Rough figures, taken from calculations and perturbed at random.

The approximate DFT-HSE06 number for the binding energy (neutral pair from neutral constituents, positive if bound) of Ga_Hf-Sr_Hf in monoclinic HfZrO4 (HZO) (Pc, ordered alloy structure) (remark: the host may rearrange around Ga_Hf–Sr_Hf(0)) is about 1.27 eV.
For B on Si's site next to B on Si's site in 4H-SiC (P63mc), approximate DFT-HSE06 gives the binding energy (neutral pair from neutral constituents, positive if bound) as 1.2 eV.
Approximate DFT-HSE06 predicts the binding energy (neutral pair from neutral constituents, positive if bound) for Mg_Ga-S_As in zinc-blende gallium arsenide to be about 2.16 eV.
The approximate DFT-HSE06 result for the binding energy (neutral pair from neutral constituents, positive if bound) of La_Al-V_Al in alpha-alumina (R-3c) (remark: La_Al–v_Al(0) can rearrange into a lower defect; the host may rearrange around La_Al–v_Al(0); La_Al–v_Al can rearrange into a lower defect; v_Al can rearrange into a lower defect) is 2.58 eV.
This section concerns B on Mg's site next to Na on Mg's site in MgO (Fm-3m), whose binding energy (neutral pair from neutral constituents, positive if bound) in approximate DFT-HSE06 is 5.7 eV.
[approximate DFT-HSE06] The binding energy (neutral pair from neutral constituents, positive if bound) for Sn_In-Sn_In in monoclinic InGaZnO4 (IGZO) (P2/m, ordered alloy structure) is about -0.24 eV.
Note that the approximate DFT-HSE06 binding energy (neutral pair from neutral constituents, positive if bound) for Sc_Ga-H_i in wurtzite gallium nitride is about 0.63 eV.
Result for Al on Zn's site next to Li on Zn's site in InGaZnO4 (P2/m, an ordered alloy), approximate DFT-HSE06 level, binding energy (neutral pair from neutral constituents, positive if bound): about 3.1 eV.
This section concerns Zn_Si-Si_i in diamond cubic silicon (Fd-3m) (remark: Zn_Si–Si_i(0) has rearranged away from the named sites), whose binding energy (neutral pair from neutral constituents, positive if bound) in approximate DFT-HSE06 is 3.56 eV.
Modelling Mg on Hf's site next to Sr on Hf's site in HfO2 (Pca21) (remark: the host may rearrange around Mg_Hf–Sr_Hf(0); the host may rearrange around Mg_Hf(0)) with approximate DFT-HSE06, one finds that the binding energy (neutral pair from neutral constituents, positive if bound) is 2.2 eV.
Turning to C_O-V_O in orthorhombic HfO2 (hafnium oxide) (Pca21), the approximate DFT-HSE06 binding energy (neutral pair from neutral constituents, positive if bound) amounts to about 3.2 eV.
In this work, the binding energy (neutral pair from neutral constituents, positive if bound) for Bi_Ge-Ga_Ge in diamond-cubic germanium at the approximate DFT-HSE06 level is 1.87 eV.
What does approximate DFT-HSE06 give for the binding energy (neutral pair from neutral constituents, positive if bound) of Mg_C-Sn_C in cubic diamond (carbon)? 4.70 eV.
Approximate DFT-HSE06 binding energy (neutral pair from neutral constituents, positive if bound) for S on N's site next to Zn on Ga's site in wurtzite GaN (P63mc): 3.57 eV.
The binding energy (neutral pair from neutral constituents, positive if bound) that approximate DFT-HSE06 assigns to S_C-V_Si in 4H-silicon carbide (remark: S_C–v_Si can rearrange into a lower defect; v_Si can rearrange into a lower defect) is 6.69 eV.
For S_C-C_i in 4H-silicon carbide (remark: S_C–C_i(0) has rearranged away from the named sites), the binding energy (neutral pair from neutral constituents, positive if bound) at the approximate DFT-HSE06 level of theory is 2.90 eV.
Turning to Ba on Hf's site next to C on O's site in monoclinic HfO2 (P21/c) (remark: the host may rearrange around Ba_Hf(0)), the approximate DFT-HSE06 binding energy (neutral pair from neutral constituents, positive if bound) amounts to 4.85 eV.
